Surrogate-model predictions

According to ML-HSE06, S on N's site next to Ta on Si's site in β-Si3N4 has a Fermi-level-dependent binding energy at the valence band's top of -0.56 eV.